Surrogate-model predictions

1. ZrO2 [P21/c], Se migration by the interstitial mechanism, monoclinic, charge +4: ML-estimated r²SCAN migration barrier 2.61 eV
2. 3C-SiC [F-43m], Ru on C's site next to S on C's site: ML-predicted HSE binding energy Eb (Ru_{C}⁰ + S_{C}²⁺ + e⁻ → (Ru_{C}-S_{C})¹⁺, energy released on pairing) 0.3 eV
3. monoclinic HfO2 [P21/c], Cd on Hf's site next to Y on Hf's site: estimated HSE (remark: shallow levels aren't counted) transition level ε(1-/3-) measured from the VBM 1.54 eV
4. c-silicon, F–Co complex (F_{Si}–Coᵢ): ML-estimated HSE binding energy Eb (F_{Si}¹⁻ + Coᵢ⁰ → (F_{Si}-Coᵢ)¹⁻, energy released on pairing) 1.74 eV
5. wurtzite gallium nitride, As–Mn complex (AsGa–MnGa): estimated HSE binding energy Eb (As_{Ga}²⁺ + Mn_{Ga}⁰ → (As_{Ga}-Mn_{Ga})²⁺, energy released on pairing) 0.27 eV
6. h-BN [P63/mmc], K on B's site next to P on B's site: estimated HSE (remark: shallow levels aren't counted) transition level ε(1+/0) measured from the VBM 1.47 eV
7. α-quartz GeO2 [P3121], vacancy of O next to interstitial Co: ML-estimated HSE binding energy Eb (V_{O}⁰ + Coᵢ¹⁺ → (V_{O}-Coᵢ)¹⁺, energy released on pairing) 0.43 eV
8. zinc-blende Si₀.₅Ge₀.₅, F–Se complex (FSi–SeSi), chemically ordered alloy: surrogate HSE binding energy Eb (F_{Si}¹⁺ + Se_{Si}¹⁺ → (F_{Si}-Se_{Si})²⁺, energy released on pairing) 0.66 eV